Estimates, from a fitted model

Columns: ML-estimated room-temperature thermal conductivity [W/(m K)]; ML-estimated formation enthalpy [eV/at.]; ML-estimated atomic volume [Å^3]
chromium disulfide = 13, -0.76, 16.6
Sm2TlS4 = 1.2, -1.84, 26
Sn2RbF5 [No. 140] = 0.8, -2.51, 19.1
Fe2NaSe3 [No. 63] = 2.6, -0.63, 23
WAs3 = 8, -0.13, 17.7
HfLi2Se3 = 1.4, -1.50, 20
O0.97C0.03 = 2.0, 0.08, 14.4
Eu3V2Ga5O17 = 2.6, -2.69, 12.5
CrZn2 = 18, -0.04, 14.2
Cs9SbTe6 = 0.42, -1.07, 49
SrBi2O4 = 1.8, -1.82, 18.2
NiV2S4 = 3.1, -0.94, 15.5
CuFeS0.3Se0.7O = 4.7, -0.79, 16.3
Mn4O7 = 6.1, -1.92, 10.2
HfSr2F8 = 1.6, -4.19, 13.7
PrSbSe2O [No. 129] = 1.5, -1.73, 23
Mn11Tl2Mo9 [R-3] = 8, 0.01, 14.7
MnSb4Se7 = 1.0, -0.34, 26
AlSmCa3Na3N5 = 2.3, -0.95, 15.7
Lu3Ga5O12 = 7.4, -2.91, 11.4
Cr2InLiH4O10 = 2.1, -1.53, 11.1
Yb0.96Al1.04Si2O7 [No. 12] = 5.2, -3.40, 11.3
Ge5Pd6 [P63/mcm] = 14, -0.48, 15.6
TiPbS3 [No. 62] = 0.9, -1.09, 22